a-As$_{19}$Se$_{73}$Te$_8$
functional: ML-r2SCAN+rVV10
remark: a learned potential made the glass
avg. bond length: 2.432 angstrom

In$_2$PdY [Cmcm, No. 63]
functional: ML-r²SCAN
ratio of absorption cross-section to particle volume for a small sphere suspended in water at wavelengths of 400 to 700 nm: 17.0 μm²/μm³